Estimates, from a fitted model

The ML-estimated thermal conductivity exhibited by tetragonal Ba(AgP₂)₂ (I4/mmm) is 1.89 W/(m K). The ML-estimated atomic volume exhibited by CeSc₃Al₄O₁₂ is 10.1 Å³.